These calculated values have been blurred a little, so none is exact

{"compound": "monoclinic HfO2", "system": "single Si atom replacing Hf adjacent to a single Lu atom replacing Hf", "method": "approximate HSE06", "remark": "some electrons of Lu_Hf–Si_Hf(-2) may be the host's own", "transition level above valence band (-1/-2) [eV]": 4.77}